Machine-learning estimates for known or invented materials:

cubic Ag1 Au1 In1 (F-43m), B_In, at the defect's most favorable μ limit | ML-r2SCAN with HSE06 band edges (remark: further charges may be stable) | formation energy (charge +2, Fermi level at VBM) 3.1 eV
monoclinic Cu1 La1 Mg1 S3 (P2_1/m) | ML-r2SCAN | birefringence 0.17